* amorphous W-Si-O (cation ratio W:Si = 68:32): ML-r2SCAN+rVV10 (remark: a learned potential made the glass) average bond length 1.791 Å